Approximate values from a learned model for possibly hypothetical materials (not simulated directly).

Calculations on AlO$_6$SbTe (space group P$\bar{3}$1c) with ML-r²SCAN (remark: without LO-TO splitting) yield an ω$_{max}$(Γ) of 724 cm⁻¹.

With ML-r²SCAN, we obtain for Cu$_2$Ni$_3$W (space group Pmc2$_1$) (remark: without LO-TO splitting) an ω$_{max}$(Γ) of 296 cm⁻¹.

Calculations on BiLa$_3$Te$_6$ (space group R3m) with ML-r2SCAN+rVV10 (remark: without LO-TO splitting) yield an ω$_{max}$(Γ) of 149 cm⁻¹.

With ML-r²SCAN, we obtain for CCl$_2$O$_3$Pb$_2$ (space group P4/mbm) (remark: without LO-TO splitting) an ω$_{max}$(Γ) of 1515 cm⁻¹.

With ML-r²SCAN, we obtain for Y6MgZnIn2S14 (space group P-1) (remark: without LO-TO splitting) an ω$_{max}$(Γ) of 361 cm⁻¹.

With ML-r2SCAN+rVV10, we obtain for Tl4PaSe4 (space group C2/m) (remark: without LO-TO splitting) an ω$_{max}$(Γ) of 173 cm⁻¹.

Calculations on In$_2$O$_4$Sr (space group Pna2$_1$) with ML-r2SCANh (remark: without LO-TO splitting) yield an ω$_{max}$(Γ) of 657 cm⁻¹.

Calculations on RbAmSe4 (space group P4/nbm) with ML-r2SCAN+rVV10 (remark: without LO-TO splitting) yield an ω$_{max}$(Γ) of 246 cm⁻¹.